Machine-learning estimates for real and hypothetical materials (not first-principles results):

discandium carbide (0001)/barium zinc oxysulfide (010) stack; ML-r2SCAN+rVV10 (remark: this method failed a lab check); separation work: 1.44 J/m²
MgAu(110)/GST124(0001) stack; ML-r2SCAN+rVV10 (remark: this method failed a lab check); separation work: 0.65 J/m²